Output of a DFT surrogate for real and hypothetical materials (not first-principles results):

ML-DFT-r2SCAN gives the crystalline Sb–a-Al2O3 interface (remark: a learned potential made the glass) a rigid work of separation of 0.23 J/m2.
ML-r²SCAN+rVV10 predicts that OSe3Te [P1] (at 300 K) has a lattice thermal conductivity κ_l in the absence of isotopic disorder of 0.60 W m⁻¹ K⁻¹.
ML-DFT-r2SCAN predicts that the largely disordered IrSr–a-HfO2 interface, with 7 interfacial O atoms per nm² (remark: a learned potential made the glass) has a rigid work of separation of 3.05 J/m2.
ML-DFT-r2SCAN predicts that Cs4Rb2Sn3P6 [Ibam] has a clamped-ion permittivity ε_∞ computed with the r2SCAN functional of 5.49.
ML-DFT-HSE06 predicts that the Ag2CrF8(100) surface [P21/c] (from the bulk band edges) has an E_vac − E_VBM of 9.29 eV.
ML-DFT-r2SCAN gives Ta7Ru16Cu9 [Fm-3m] a modulus of rigidity (G) of 99 GPa.
ML-r²SCAN+rVV10 with HSE06 band edges predicts that the orthorhombic ThS2(001)/rhombohedral InF3(01-12) interface has a valence band step from InF3 to ThS2 of 5.21 eV.
ML-DFT-r2SCAN gives the FeLiO2(010) surface [Pmn21] a γ_surf of 0.82 J/m2.
ML-r²SCAN+rVV10 predicts that C8H10I2 [C2/c] has a modulus of rigidity (G) of 4.87 GPa.
ML-r²SCAN+U predicts that O4Ti2V [Pnnm] (remark: without LO-TO splitting) has a highest-frequency Γ mode without LO–TO splitting of 642 cm-1.
ML-DFT-PBEsol gives AgAsDy2 [Fm-3m] a resistivity ρ at 300 K of 43.0 μΩ cm.
ML-r²SCAN+rVV10 with HSE06 band edges gives the cubic Pb(110)/cubic SrN2O6(110) interface, coincidence cell 2 (remark: this method failed a lab check) an n-type Schottky barrier height of 0.81 eV.
ML-r²SCAN+U gives Ca3NbO8P [C2/m] a hole effective mass of 6.4 m_e.
ML-DFT-r2SCAN predicts that MnPtNiAl [P4mm] has a predicted E_gap of 0.00 eV.
ML-r²SCAN+rVV10 gives a tetragonal NdOCl(001)/cubic SiC2N4(110) junction (remark: this method failed a lab check) a work of separation per unit area of 0.22 J/m2.
ML-r²SCAN with hybrid band edges predicts that a-Ca0.9Si0.1O1.13In0.28 on top of GaN (remark: a learned potential made the glass; this method failed a lab check) has a conduction band step from GaN to Ca0.9Si0.1O1.13In0.28 of 0.24 eV.
ML-DFT-PBEsol predicts that AsS3Th4 [Pmmm] has an incompressibility of 121 GPa.
ML-r²SCAN+rVV10 gives CsGaSr2Te3Th3 [C2/m] a predicted E_gap of 0.00 eV.
ML-r²SCAN with HSE06 band edges gives a tellurium-on-nitrogen substitution in GaLa2N3 [C2/c] (remark: further charges may be stable) a (0/-1) level relative to the valence band maximum of 2.44 eV.
ML-DFT-HSE06 gives As4In4TeZn [Cc] a predicted E_gap of 0.66 eV.
ML-DFT-r2SCAN predicts that amorphous Ga73Zn16Si11 oxide (remark: a learned potential made the glass) has an ε(0) of 10.5.
an ML model of a dielectric-dependent hybrid with spin–orbit coupling gives the LaxY1−xInO3 (x = 0.5)–KTaO3 heterointerface grown on KNbO3(001) (remark: this method failed a lab check) a conduction band step from La0.5Y0.5InO3 to KTaO3 of -1.30 eV.
ML-HSE06 with spin–orbit coupling predicts that the In0.5Al0.1875Ga0.3125As0.375P0.625–Zn0.3125Cd0.5625Mg0.125S heterointerface grown on Sn(110) (remark: this method failed a lab check) has a valence band step from Zn0.3125Cd0.5625Mg0.125S to In0.5Al0.1875Ga0.3125As0.375P0.625 of 1.11 eV.
ML-r²SCAN+U gives the Ba2O6PtTi(211) surface [Fm-3m] an E_vac − E_VBM of 5.21 eV.